# Properties predicted by machine learning for possibly hypothetical materials (not simulated directly)

[ML-HSE06] ZrTiGa2O7 (space group P-1): static k value = 24
[ML-r2SCAN] K2GaAlS4 (space group I-4): static k value = 9